A fitted model's guesses (not simulated directly)

ML-r2SCAN+rVV10 gives the HfSiO4(101) (zircon type)/K(110) interface (remark: this method failed a lab check) an ideal work of separation (W_sep) of 0.88 J/m2. ML-r2SCAN+U gives the neutral Ra vacancy (Vac_Ra) in Ra2V3O9 [#4] (μ_Ra at the Ra-rich limit) a defect formation enthalpy ΔHf of 7.88 eV. ML-r2SCAN+rVV10 with HSE06 band edges predicts that the Al2O3(100) (β-gallia structure)/Cd(0001) interface has a φBn of 2.41 eV. ML-r2SCAN predicts that Cs2Yb3MgF16 [#71] has a Drude plasma energy ħΩ_p of 0.43 eV. ML-HSE06 predicts that Y2MgRhO6 [#14] has an ε_inf of 5.13. ML-HSE06+SOC gives the AlSb/Al0.5625Ga0.4375As0.6875Sb0.3125 heterojunction on a (001) In0.6875Ga0.3125As substrate (remark: this method failed a lab check) a VBO (AlSb − Al0.5625Ga0.4375As0.6875Sb0.3125) of 0.25 eV. ML-r2SCAN predicts that the neutral Y vacancy (V_Y) in YAl2 [#227] (μ_Y at the Y-rich limit) has a defect formation enthalpy ΔHf of 2.96 eV. ML-r2SCAN with HSE06 band edges predicts that CdS(0001) contacted by Hf2Pd (remark: this method failed a lab check) has a φBn of -0.26 eV. an ML model of a learned potential gives a-Ge–Si–As–S (21 at.% Ge, 9 at.% Si, 47 at.% As and 23 at.% S) a dens. of 3.87 g/cc. ML-r2SCAN gives HfNb5Ru6 [#123] a ρ(300 K) of 66 micro-ohm cm. ML-r2SCAN with HSE06's shift gives a-SnWZnOx (Sn:W:Zn = 56:29:15) (remark: a learned potential made the glass; this method failed a lab check) a predicted optical band gap (Tauc) of 3.55 eV. ML-r2SCAN+rVV10 predicts that Rb2Na2MgP2 [#166] has an electron effective mass m* of 0.234 m₀. ML-r2SCAN gives a (010)-oriented surface of CrGeAs [#12] a H adsorption energy (r2SCAN) of -0.22 eV. ML-HSE06 predicts that Te on Ga's site in K2Mg2Ga3CuTe4S3 [P21/m] (remark: further charges may be stable) has a trap level Et − Ev (1+/0) of 0.51 eV. ML-r2SCAN with HSE06 band edges predicts that Ge(001) contacted by Sc3In (remark: this method failed a lab check) has a φBn of 0.25 eV. ML-HSE06 predicts that KMnVCl6 [#149] has a predicted Eg of 2.57 eV. ML-r2SCAN, quasi-harmonic to first order predicts that Sc2Pd2B3 [#63] has a mean linear thermal expansion coefficient at 300 K from r2SCAN of 9.3 10⁻⁶/K. ML-r2SCAN+rVV10 gives Na2Ca3F8 [#12] an electron effective mass m* of 0.60 m₀. ML-HSE06 gives a (10-10)-oriented surface of Gd3NiInS7 [#173] (from the bulk band edges) an IP of 6.49 eV. ML-r2SCAN with HSE06's shift gives amorphous Ni86Ti10Si4 oxynitride with 32% N (remark: a learned potential made the glass; this method failed a lab check) a predicted optical band gap (Tauc) of 3.14 eV. ML-r2SCAN gives PZnN2 [#166] (remark: without LO-TO splitting) a highest Γ-point phonon frequency of 993 1/cm. ML-r2SCAN gives a (01-12)-oriented surface of Nb3Se4 [#148] a workfunction of 4.65 eV. ML-HSE06 gives RbCsSiO3 [C2/c] a predicted Eg of 5.32 eV. ML-r2SCAN+rVV10 gives a-Al-Si-O-N (cation ratio Al:Si = 84:16, N/(N+O) = 0.5) (remark: a learned potential made the glass) a dens. of 3.08 g/cc.